Estimated by a model fitted to DFT

When Si on Sb's site next to interstitial Cl in zinc-blende GaSb (F-43m) is calculated with ML-predicted DFT-HSE06 (remark: shallow levels aren't counted), the transition level above valence band (0/-2) is 0.71 eV. We ran ML-DFT-HSE06 on Bi migration by the interstitial mechanism in GeO2 (P3121) (α-quartz, charge +3) and found that its migration barrier is 0.91 eV. When migration of the F_{Te}–v_{Te} pair in CdTe (cadmium(II) telluride) (F4̄3m) (zinc-blende, charge state +3) is calculated with surrogate DFT-r2SCAN, the migration barrier is 1.16 eV. When Sr substituting for Ga complexed with a F interstitial defect (Sr_{Ga}–Fᵢ) in InGaZnO₄ (indium gallium zinc oxide) (P2/m) (ordered alloy phase) is calculated with ML-estimated DFT-HSE06, the binding energy (positive if they attract) (Sr_Ga(-1) + F_i(0) → Sr_Ga–F_i(-1)) is 0.81 eV.